A fitted model's guesses for possibly hypothetical materials:

ML-DFT (r2SCAN) run on face-centered cubic platinum, isolated Ti impurity finished: heat of solution from its element = -4.1 eV
ML-r2SCAN+rVV10 run on Bi (bismuth) (R-3m), isolated Ca impurity finished: heat of solution from its element = -1.0 eV
ML-DFT (r2SCAN) run on La (lanthanum) (P63/mmc), isolated Sb impurity finished: heat of solution from its element = -2.4 eV
ML-DFT (r2SCAN) run on bcc chromium, isolated Ga impurity finished: heat of solution from its element = -0.2 eV
ML-DFT (r2SCAN) run on Pd (palladium) (Im-3m), isolated B impurity finished: heat of solution from its element = -0.4 eV
ML-DFT (r2SCAN) run on Ti (titanium) (P63/mmc), isolated Mn impurity finished: heat of solution from its element = 0.1 eV
ML-DFT (r2SCAN) run on alpha-tungsten, isolated Te impurity finished: heat of solution from its element = 3.3 eV
ML-DFT (r2SCAN) run on fcc copper, isolated Al impurity finished: heat of solution from its element = -0.8 eV
ML-DFT (r2SCAN) run on Rh (rhodium) (Fm-3m), isolated Si impurity finished: heat of solution from its element = -1.6 eV
ML-r2SCAN+rVV10 run on C (carbon) (P63/mmc), isolated Mn impurity finished: heat of solution from its element = 5.0 eV